Surrogate-model predictions

Calculations on a K–Ta defect pair (K$_\text{Sn}$–Ta$_\text{Sn}$) in rutile tin dioxide with surrogate HSE06 (remark: shallow levels aren't counted) yield an E(0/−) - E$_{VBM}$ of 0.93 eV.
Calculations on In on Ga's site next to Sr on Ga's site in wurtzite GaN in P63mc with ML-HSE06 (remark: shallow levels aren't counted) yield an E(+/0) - E$_{VBM}$ of 0.27 eV.
With estimated HSE06, we obtain for a Mo–N defect pair (Mo$_\text{Ga}$–N$_\text{O}$) in beta-gallium oxide (remark: shallow levels aren't counted) an E(+/0) - E$_{VBM}$ of 2.61 eV.
Calculations on a Mg–O defect pair (Mg$_\text{Si}$–O$_\text{Si}$) in hafnon (hafnium silicate) with ML-predicted HSE06 (remark: shallow levels aren't counted) yield an E(2−/3−) - E$_{VBM}$ of 4.9 eV.
Calculations on an As–Nb defect pair (As$_\text{S}$–Nb$_\text{Mo}$) in 2H-molybdenum disulfide in P6$_3$/mmc, hexagonal with ML-HSE06 (remark: shallow levels aren't counted) yield an E(−/2−) - E$_{VBM}$ of 0.95 eV.
Calculations on a Cl–Co defect pair (Cl$_\text{As}$–Co$_\text{i}$) in aluminum arsenide (AlAs) with estimated HSE06 (remark: shallow levels aren't counted) yield an E(0/−) - E$_{VBM}$ of 2.08 eV.
With ML-predicted HSE06, we obtain for an Ag–S defect pair (Ag$_\text{Ga}$–S$_\text{As}$) in gallium arsenide (GaAs) (remark: shallow levels aren't counted) an E(0/−) - E$_{VBM}$ of 0.3 eV.
Calculations on As on N's site next to Se on N's site in wurtzite AlN in P63mc with ML-HSE06 (remark: shallow levels aren't counted) yield an E(+/0) - E$_{VBM}$ of 5.18 eV.
Calculations on an Al–La defect pair (Al$_\text{Si}$–La$_\text{Si}$) in sinoite (disilicon dinitride oxide) with surrogate HSE06 (remark: shallow levels aren't counted) yield an E(−/2−) - E$_{VBM}$ of 2.62 eV.
With ML-HSE06, we obtain for N on O's site next to a vacancy of O in monoclinic HfO2 in P21/c (remark: shallow levels aren't counted) an E(7+/6+) - E$_{VBM}$ of 0.21 eV.
With estimated HSE06, we obtain for a F–Co defect pair (F$_\text{O}$–Co$_\text{i}$) in monoclinic zirconia (remark: shallow levels aren't counted) an E(3+/2+) - E$_{VBM}$ of 2.42 eV.
With estimated HSE06, we obtain for Mn on Zr's site next to Si on Hf's site in HfZrO4 in Pc (an ordered alloy) (remark: shallow levels aren't counted) an E(3−/4−) - E$_{VBM}$ of 5.38 eV.
With ML-HSE06, we obtain for a vacancy–F defect pair (Va$_\text{Si}$–F$_\text{i}$) in α-quartz silica (remark: shallow levels aren't counted) an E(0/−) - E$_{VBM}$ of 2.59 eV.
With surrogate HSE06, we obtain for Ba on W's site next to Br on S's site in 2H-WS2 in P63/mmc (remark: shallow levels aren't counted) an E(+/0) - E$_{VBM}$ of 0.16 eV.
Calculations on La on Al's site next to P on O's site in alpha-Al2O3 in R-3c with ML-HSE06 (remark: shallow levels aren't counted) yield an E(+/0) - E$_{VBM}$ of 3.31 eV.
Calculations on an As–Na defect pair (As$_\text{Si}$–Na$_\text{i}$) in 4H-silicon carbide in P6$_3$mc, hexagonal with ML-predicted HSE06 (remark: shallow levels aren't counted) yield an E(2+/0) - E$_{VBM}$ of 2.74 eV.